| Formula | Theory | Remark | Young's modulus [GPa] |
|---|---|---|---|
| glassy Y0.58Zr0.19Sc0.16Hf0.07O0.65N0.65 | ML-r2SCAN+rVV10 | a learned potential made the glass | 119 |
| glassy TiO2–Sc2O3–P2O5 (61.1 mol% TiO2, 27.1 mol% Sc2O3, 11.8 mol% P2O5) | ML-r2SCAN+rVV10 | a learned potential made the glass | 107 |
| glassy Ca7B16N77 (at.%) | ML-DFT (r2SCAN) | a learned potential made the glass; the modulus is about 15% above a fully relaxed glass's | 51.4 |
| glassy Ta2O5–SiO2–HfO2 (41.8 mol% Ta2O5, 48.2 mol% SiO2, 9.9 mol% HfO2) | ML-r2SCAN+rVV10 | a learned potential made the glass | 80 |